ML estimates for real and hypothetical materials (not calculations)

When Hf2Co2Sc (Immm) is calculated with ML-GGA-PBEsol, the room-temperature resistivity is 46.4 μΩ cm. When vacancy-mediated oxygen self-diffusion in Ca$_{4}$TiO$_{6}$ (R$\bar{3}$c, rhombohedral) (path: the easiest) is calculated with ML-r2SCAN on a learned potential's paths, the diffusion energy barrier is 0.63 eV. We ran ML-r2SCAN with HSE06's shift on amorphous 55.3Al$_{2}$O$_{3}$-19.5PbO-17.9ZrO$_{2}$-7.3Li$_{2}$O (mol%) (remark: a learned potential made the glass; this method failed a lab check) and found that its estimated band gap energy by the Tauc method is 4.59 eV. When In$_{2}$B$_{3}$As$_{5}$ (C2, monoclinic) is calculated with ML-r2SCANh (remark: without LO-TO splitting), the highest phonon wavenumber at q = 0 (without LO–TO splitting) is 724 cm-1. When LiPb31S32 (Pm-3m) is calculated with ML-r2SCAN+rVV10, the E$_{form}$ is -0.68 eV/atom. When FePtAlGe (F$\bar{4}$3m, cubic) is calculated with ML-r²SCAN, the modulus of rigidity (G) is 32.2 GPa. When ScAg$_{2}$Ga (F$\bar{4}$3m, cubic) is calculated with ML-r²SCAN, the estimated VBM–CBM gap is 0.00 eV. We ran ML-r2SCAN+rVV10 with HSE06 band edges on a Br$_\text{Se}$ center in HfSe$_{2}$ (P$\bar{3}$m1, trigonal) (remark: further charges may be stable) and found that its (+/0) charge transition level above the VBM is 1.13 eV. We ran ML-GGA-PBEsol on the (130) surface plane of TaSi (Cmcm, orthorhombic) and found that its surface energy σ is 1.81 J m⁻². When KLu(SeO$_{3}$)I$_{2}$ (P2$_{1}$/m, monoclinic) (temperature: 300) is calculated with ML-r²SCAN, the direction-averaged phonon thermal conductivity of the isotopically pure crystal at 300 K from the Boltzmann transport equation with r2SCAN is 0.60 W/m-K. When GdSnBi$_{4}$BrCl$_{4}$O$_{6}$ (Cmcm, orthorhombic) is calculated with ML-r²SCAN, the average linear thermal expansion coefficient at 300 K is 16.5 ×10⁻⁶ K⁻¹. When Cu$_{6}$InGe (P$\bar{6}$m2, hexagonal) is calculated with ML-r²SCAN (remark: without LO-TO splitting), the highest phonon wavenumber at q = 0 (without LO–TO splitting) is 228 cm-1. We ran ML-r²SCAN on RbBaMn$_{4}$As$_{4}$ (P4/mmm, tetragonal) and found that its modulus of rigidity (G) is 23.8 GPa. When a neutral V$_\text{Ce}$ center in CeAuSn (Imm2, orthorhombic) (Ce-rich conditions) is calculated with ML-r²SCAN, the ΔE$_{f}$ is 3.05 eV. When the (101) surface plane of Na$_{2}$CuO$_{2}$ (I4/mmm, tetragonal) (from the bulk band edges) is calculated with ML-HSE, the IP is 3.84 eV. When a neutral Si vacancy in YPt2Si2 (I4/mmm) (Si-rich) is calculated with ML-r²SCAN, the ΔE$_{f}$ is 1.65 eV. We ran ML-r2SCAN with HSE06's shift on amorphous 86.5SnO$_{2}$-8.1Ga$_{2}$O$_{3}$-5.4ZnO (mol%) (remark: a learned potential made the glass; this method failed a lab check) and found that its estimated band gap energy by the Tauc method is 2.25 eV. We ran ML-DD-RSH-CAM on Se on Be's site in BeMo3Se4 (P1) (remark: further charges may be stable) and found that its (+/0) charge transition level above the VBM is 0.39 eV. We ran ML-r²SCAN on Ac$_{6}$MgGe$_{2}$S$_{14}$ (P3, trigonal) (remark: without LO-TO splitting) and found that its highest phonon wavenumber at q = 0 (without LO–TO splitting) is 417 cm-1. We ran ML-r2SCAN with HSE06 band edges on Au$_{2}$Pb/c-BN(001) (remark: this method failed a lab check) and found that its Schottky barrier to the conduction band is 3.20 eV. When amorphous Lu0.5Y0.5O1.29N0.14 on GaN is calculated with ML-r2SCAN with hybrid band edges (remark: a learned potential made the glass; this method failed a lab check), the conduction band offset (insulator relative to the semiconductor) is 1.26 eV. We ran ML-r²SCAN on Ti3Al8Ir5 (R32) and found that its room-temperature resistivity is 66 μΩ cm. We ran ML-r2SCAN+rVV10 with HSE06 band edges on the trigonal Sm$_{2}$O$_{2}$S(01$\bar{1}$1)/tetragonal PbClF(001) interface (remark: 4f levels left out) and found that its valence band offset (film relative to the substrate) is 1.38 eV. We ran ML-r2SCAN+rVV10 with HSE06 band edges on R-3m Ba3P2O8(0001) on Fm-3m NaBr(110), fit 2 and found that its valence band offset (film relative to the substrate) is -0.13 eV.